Surrogate-model predictions

1. α-SnO, hafnium-on-tin substitution complexed with an interstitial fluorine atom: ML-estimated HSE E_b for Fermi level at the conduction band minimum (energy released on pairing) 0.31 eV
2. wurtzite ZnO (space group P63mc), In on Zn's site next to Zn on O's site: ML-estimated HSE E_b for Fermi level at the valence band maximum (energy released on pairing) -1.63 eV
3. fluorite-type CoSi₂, migration of the Re_{Si}–V_{Si} pair: ML-r²SCAN migration barrier 2.24 eV
4. tetragonal SrTiO3 (space group I4/mcm), Na on Ti's site next to Sb on Ti's site: ML-HSE (remark: shallow levels aren't counted) (0/2−) defect level above the top of the valence band 1.06 eV
5. rutile GeO₂, molybdenum-on-germanium substitution complexed with an interstitial fluorine atom: ML-HSE E_b for neutral pair from neutral constituents (energy released on pairing) 2.75 eV
6. 4H-SiC, vanadium-on-silicon substitution complexed with an interstitial sodium atom: ML-HSE E_b for Fermi level in the middle of the gap (energy released on pairing) 0.53 eV
7. cassiterite (SnO₂), cadmium-on-tin substitution complexed with an interstitial manganese atom: ML-HSE E_b for neutral pair from neutral constituents (energy released on pairing) 5.28 eV
8. Ge-I, substitutional tellurium dopant complexed with a substitutional tellurium dopant: surrogate HSE E_b for Te_{Ge} (q = +2) + Te_{Ge} (q = +2) + 2 e⁻ → (Te_{Ge}-Te_{Ge}) (q = +2) (energy released on pairing) -0.13 eV
9. α-Al2O3 (space group R-3c), Sb on Al's site next to interstitial Li: ML-predicted HSE (remark: shallow levels aren't counted) (+/−) defect level above the top of the valence band 6.31 eV
10. monoclinic HfO2 (space group P21/c), O on Hf's site next to interstitial O: ML-HSE E_b for neutral pair from neutral constituents (energy released on pairing) 1.11 eV
11. β-Si₃N₄, indium-on-silicon substitution complexed with a nitrogen vacancy: ML-estimated HSE E_b for In_{Si} (q = -1) + V_{N} (q = +3) → (In_{Si}-V_{N}) (q = +2) (energy released on pairing) 3.21 eV
12. zircon-type ZrSiO₄, interstitial zinc diffusion, net charge 0: surrogate r²SCAN migration barrier 0.33 eV
13. cuprite Cu₂O, interstitial tin diffusion, doubly positive: ML-predicted r²SCAN migration barrier 0.73 eV
14. c-BN, interstitial carbon atom complexed with an interstitial sodium atom: estimated HSE E_b for Cᵢ (q = +2) + Naᵢ (q = +1) → (Cᵢ-Naᵢ) (q = +3) (energy released on pairing) -0.99 eV
15. rock-salt ZrN, migration of the Bi_{Zr}–V_{Zr} pair: surrogate r²SCAN migration barrier 4.04 eV
16. sinoite (Si₂N₂O), aluminum-on-silicon substitution complexed with an interstitial iron atom: ML-HSE E_b for neutral pair from neutral constituents (energy released on pairing) 3.79 eV
17. wurtzite GaN (space group P63mc), Ge on Ga's site next to Mo on Ga's site: ML-HSE (remark: shallow levels aren't counted) (4+/3+) defect level above the top of the valence band 0.3 eV
18. baddeleyite (ZrO₂), manganese-on-zirconium substitution complexed with an interstitial fluorine atom: surrogate HSE E_b for neutral pair from neutral constituents (energy released on pairing) 0.61 eV
19. cubic Y₂O₃, phosphorus-on-yttrium substitution complexed with an interstitial nickel atom: ML-predicted HSE (remark: shallow levels aren't counted) (0/2−) defect level above the top of the valence band 4.49 eV
20. wurtzite BeO, interstitial phosphorus diffusion, singly negative: ML-estimated r²SCAN migration barrier 1.51 eV
21. zinc-blende GaP, nickel-on-gallium substitution complexed with a tungsten-on-gallium substitution: estimated HSE E_b for Fermi level at the conduction band minimum (energy released on pairing) -0.21 eV
22. beta-Ga₂O₃, germanium-on-gallium substitution complexed with a tantalum-on-gallium substitution: ML-predicted HSE E_b for Ge_{Ga} (q = +1) + Ta_{Ga} (q = 0) → (Ge_{Ga}-Ta_{Ga}) (q = +1) (energy released on pairing) 0.04 eV
23. bcc W, migration of the S_{W}–V_{W} pair: surrogate r²SCAN migration barrier 1.94 eV
24. ordered Hf₀.₅Zr₀.₅O₂ (space group Pc), silver-on-zirconium substitution complexed with an interstitial hydrogen atom, atomically ordered alloy: surrogate HSE E_b for Ag_{Zr} (q = -3) + Hᵢ (q = +1) → (Ag_{Zr}-Hᵢ) (q = -2) (energy released on pairing) 1.14 eV